Ba3Sr3Zn12Sn5Au7 (space group Pmn21)
functional: ML-r²SCAN
reflectance (λ = 633 nm): 56.1 %